Learned estimates of DFT results:

When a V_Mg center in rhombohedral In₂Mg₃Se₆ (space group R3̄m, No. 166) (in the growth limit that most favours this defect) is calculated with ML-r2SCAN+rVV10 with HSE06 band edges (remark: further charges may be stable), the formation energy (E_F = E_g/2) is 1.5 eV. When a N_S center in orthorhombic IrS₂ (space group Pnma, No. 62) (in the growth limit that most favours this defect) is calculated with ML-r2SCAN with HSE06 band edges (remark: further charges may be stable), the formation energy (E_F = E_g/2) is 2.9 eV. When a Cl_O center in trigonal InGeO₃ (space group P3̄1m, No. 162) (in the growth limit that most favours this defect) is calculated with ML-r2SCAN with HSE06 band edges (remark: further charges may be stable), the formation energy (E_F = E_g/2) is 0.5 eV. We ran ML-r2SCAN+rVV10 with HSE06 band edges on Ca on Hf's site in CaY2HfSe6 (space group Fdd2) (in the growth that favours it most) (remark: further charges may be stable) and found that its formation energy (E_F = E_g/2) is 0.8 eV. When a N_O center in rhombohedral ScY₃O₆ (space group R3̄, No. 148) (in the growth limit that most favours this defect) is calculated with ML-r2SCAN with HSE06 band edges (remark: further charges may be stable), the formation energy (E_F = E_g/2) is 1.5 eV. When Ho on La's site in La2O3 (space group P21/c) (in the growth that favours it most) is calculated with ML-r2SCAN with HSE06 band edges (remark: further charges may be stable), the formation energy (E_F = E_g/2) is 0.3 eV. When Au on Te's site in HgBe4Te4 (space group R3m) (in the growth that favours it most) is calculated with ML-r2SCAN+rVV10 with HSE06 band edges (remark: further charges may be stable), the formation energy (E_F = E_g/2) is 1.5 eV. We ran ML-r2SCAN+rVV10 with HSE06 band edges on a F_S center in orthorhombic BiLiS₂ (space group Pnma, No. 62) (in the growth limit that most favours this defect) (remark: further charges may be stable) and found that its formation energy (E_F = E_g/2) is 0.6 eV. We ran ML-r2SCAN with HSE06 band edges on a Pt_Zn center in orthorhombic ZnMg₂Se₂Te (space group Cmc2₁, No. 36) (in the growth limit that most favours this defect) (remark: further charges may be stable) and found that its formation energy (E_F = E_g/2) is 2.1 eV. When Mg on Sc's site in ScGa3N4 (space group Cm) (in the growth that favours it most) is calculated with ML-r2SCAN with HSE06 band edges (remark: further charges may be stable), the formation energy (E_F = E_g/2) is 0.0 eV. When interstitial Ni in CuZn2InSe4 (space group I-42m) (in the growth that favours it most) is calculated with ML-r2SCAN with HSE06 band edges (remark: further charges may be stable), the formation energy (E_F = E_g/2) is 1.6 eV. When an Al_Si center in rhombohedral NiSi₆₄ (space group R3̄m, No. 166) is calculated with an ML model of the study of a defect (r2SCAN, against HSE06's band edges) (remark: further charges may be stable), the E_f(defect) at E_F = (E_V + E_C)/2 for the most favorable chemical potentials is 0.6 eV. When an Al_Ga center in orthorhombic Ga₅P₃Se₃ (space group Pmm2, No. 25) (in the growth limit that most favours this defect) is calculated with ML-r2SCAN with HSE06 band edges (remark: further charges may be stable), the formation energy (E_F = E_g/2) is 0.1 eV. We ran ML-r2SCAN with HSE06 band edges on a Bᵢ center in monoclinic Ga₂CdSr₃B₂Se₁₀ (space group P2₁, No. 4) (in the growth limit that most favours this defect) (remark: further charges may be stable) and found that its formation energy (E_F = E_g/2) is 2.7 eV. We ran an ML model of the study of a defect (r2SCAN, against HSE06's band edges) on a Cuᵢ center in orthorhombic BeSiN₂ (space group Pmc2₁, No. 26) (remark: further charges may be stable) and found that its E_f(defect) at E_F = (E_V + E_C)/2 for the most favorable chemical potentials is 6.9 eV. We ran ML-r2SCAN with HSE06 band edges on an O_Se center in orthorhombic CdCu₂SiTe₂Se₂ (space group Fmm2, No. 42) (in the growth limit that most favours this defect) (remark: further charges may be stable) and found that its formation energy (E_F = E_g/2) is 2.1 eV.